Nb3NiTa2N (Fd-3m, no. 227)
functional: ML-r2SCAN
remark: without LO-TO splitting
highest Γ-point phonon frequency: 568 1/cm